Approximate values: calculated results with some random noise added.

What does approximate HSE06 (Ansatz, unrelaxed, k points: 2, spin: True) give for the ΔΦBn of sample 1 of silicon contacted by amorphous Co₀.₅₀Si₀.₅₀ with the Si atom at site 1 of plane 1 (adjacent to 3 Co and 2 Si) replaced by B? -0.04 eV.
The approximate HSE06 functional places the binding energy of the complex (positive means attraction) for neutral pair from neutral constituents for Cl on O's site next to Mg on Al's site in alpha-Al2O3 (R-3c) at 8.04 eV.
Approximate r²SCAN+rVV10 with HSE06 band edges | the cubic LaAlO₃(100)/tetragonal SnO(001) heterointerface | VBO (LaAlO₃ − SnO) | about -3.15 eV
Question: For Sn_Zn–Cu_Zn in wurtzite ZnO, what is the binding energy of the complex (positive means attraction) for neutral pair from neutral constituents in approximate HSE06? Answer: about 0.29 eV.
Turning to the β-AlGaO₃/β-Al₁.₂₅In₀.₂₅Ga₀.₅O₃ heterojunction on β-Ga₂O₃(2̄01), the approximate dielectric-dependent hybrid with spin–orbit coupling CBO (β-Al₁.₂₅In₀.₂₅Ga₀.₅O₃ − β-AlGaO₃) amounts to -0.1 eV.
For a system consisting of C on O's site next to W on Hf's site in monoclinic HfO2 (P21/c) (remark: the host may rearrange around C_O–W_Hf(+7); C_O–W_Hf(+7) may not be converged; C_O–W_Hf can rearrange into a lower defect), the approximate HSE06 metastable (7+/6+) level's depth below the conduction band minimum is about 3.61 eV.
If approximate r²SCAN+rVV10 with HSE06 band edges is used for BN/MoTe₂ bilayer, the resulting CBO (BN − MoTe₂) is about 2.74 eV.
Note on β-Ga₂O₃(2̄01) covered by Ta₂Si (remark: this method failed its lab check): p-type Schottky barrier with approximate r²SCAN with HSE06 band edges is about 4.56 eV.
The predicted (+/0) level relative to the valence band maximum for N_O in beta-Ga₂O₃ (C2/m), using approximate r2SCAN, is 0.85 eV.
